Learned estimates of DFT results (not simulated directly).

Calculations on potassium titanium bromide (KTiBr$_{4}$) (space group #15) with ML-r²SCAN+U+rVV10 shifted to the HSE06 gap yield a RI at 589 nm of 1.94. With ML-r²SCAN shifted to the HSE06 gap, we obtain for lanthanum lutetium oxide (LaLuO$_{3}$) (space group #11) a RI at 589 nm of 1.96. With an ML model of an independent-particle absorption spectrum (r²SCAN+rVV10, shifted to HSE06's gap), we obtain for Cl$_{3}$I$_{4}$Sb$_{3}$Te (space group #156) a RI at 589 nm of 3.17. Calculations on Ba$_{4}$In$_{2}$O$_{12}$PaRu (space group #1) with ML-r²SCAN shifted to the HSE06 gap yield a RI at 589 nm of 2.22. Calculations on scandium titanium oxide (Sc$_{2}$TiO$_{5}$) (space group #5) with ML-r²SCAN+U shifted to the HSE06 gap yield a RI at 589 nm of 2.10. With ML-r²SCAN+rVV10 shifted to the HSE06 gap, we obtain for RaLi2I2Br2 (space group Imm2) a RI at 589 nm of 1.88. With ML-r²SCAN shifted to the HSE06 gap + spin-orbit coupling, we obtain for calcium iridium hydride (CaIrH$_{4}$) (space group #15) a RI at 589 nm of 2.80. With ML-r²SCAN+U shifted to the HSE06 gap, we obtain for CdCoF$_{8}$P$_{2}$ (space group #148) a RI at 589 nm of 1.61. Calculations on bismuth chloride (Bi$_{2}$Cl$_{5}$) (space group #198) with ML-r²SCAN+rVV10 shifted to the HSE06 gap yield a RI at 589 nm of 2.33. Calculations on indium technetium chloride (In$_{6}$TcCl$_{10}$) (space group #1) with ML-r²SCAN+rVV10 shifted to the HSE06 gap yield a RI at 589 nm of 2.60. Calculations on Ba$_{2}$LaO$_{6}$Sb (space group #225) with ML-r²SCAN shifted to the HSE06 gap yield a RI at 589 nm of 1.97. With ML-r²SCAN+rVV10 shifted to the HSE06 gap, we obtain for C$_{12}$H$_{23}$SO$_{4}$ (space group #57) a RI at 589 nm of 1.62. With ML-r²SCAN shifted to the HSE06 gap, we obtain for AsFrO$_{6}$Te (space group #149) a RI at 589 nm of 1.78. Calculations on Ag$_{4}$F$_{12}$HgPbPdSr (space group #11) with ML-r²SCAN shifted to the HSE06 gap yield a RI at 589 nm of 1.88. Calculations on calcium gallium oxide (CaGa$_{2}$O$_{4}$) (space group #8) with ML-r²SCAN shifted to the HSE06 gap yield a RI at 589 nm of 1.81. With ML-r²SCAN shifted to the HSE06 gap, we obtain for Be$_{4}$C$_{3}$Si (space group #166) a RI at 589 nm of 2.90. Calculations on As$_{2}$Sb$_{4}$Se$_{5}$Te$_{10}$ (space group #148) with ML-r²SCAN shifted to the HSE06 gap yield a RI at 589 nm of 5.40. With ML-r²SCAN+U+rVV10 shifted to the HSE06 gap, we obtain for rubidium silver iron chloride (Rb$_{3}$Ag$_{3}$FeCl$_{8}$) (space group #12) a RI at 589 nm of 1.80. With ML-r²SCAN shifted to the HSE06 gap, we obtain for cubic perovskite AgNbO$_{3}$ a RI at 589 nm of 2.58. With ML-r²SCAN+rVV10 shifted to the HSE06 gap, we obtain for AsF$_{5}$ (space group #59) a RI at 589 nm of 1.43. Calculations on C$_{12}$H$_{20}$OS$_{4}$ (space group #2) with ML-r²SCAN+rVV10 shifted to the HSE06 gap yield a RI at 589 nm of 1.79. Calculations on TlIn2Pb6I10Br5 (space group I4/m) with ML-r²SCAN+rVV10 shifted to the HSE06 gap yield a RI at 589 nm of 2.67. With ML-r²SCAN shifted to the HSE06 gap, we obtain for Br$_{2}$F$_{5}$ (space group #2) a RI at 589 nm of 1.91. With ML-r²SCAN+rVV10 shifted to the HSE06 gap, we obtain for Rb2LiAlBr6 (space group P-3m1, #164) a RI at 589 nm of 1.81. Calculations on Ge8H13Cl2O5P (space group Pc) with ML-r²SCAN+rVV10 shifted to the HSE06 gap yield a RI at 589 nm of 1.93. Calculations on AsCa$_{3}$Na$_{3}$Sb$_{2}$ (space group #189) with ML-r²SCAN+rVV10 shifted to the HSE06 gap yield a RI at 589 nm of 3.53. Calculations on C$_{7}$H$_{9}$NOS (space group #14) with ML-r²SCAN+rVV10 shifted to the HSE06 gap yield a RI at 589 nm of 1.80. Calculations on sodium protactinium phosphide (NaPaP$_{2}$) (space group #166) with ML-r²SCAN+rVV10 shifted to the HSE06 gap yield a RI at 589 nm of 4.26. Calculations on Ag$_{2}$GeO$_{14}$Se$_{2}$Ta$_{2}$ (space group #121) with ML-r²SCAN shifted to the HSE06 gap yield a RI at 589 nm of 2.00. With ML-r²SCAN+rVV10 shifted to the HSE06 gap, we obtain for ClK$_{3}$OSe$_{3}$W (space group #29) a RI at 589 nm of 2.23. With ML-r²SCAN shifted to the HSE06 gap, we obtain for NaMgSiF7 (space group Imma) a RI at 589 nm of 1.337. With ML-r²SCAN shifted to the HSE06 gap, we obtain for thulium scandium sulfide (TmScS$_{3}$) (space group #62) a RI at 589 nm of 2.79.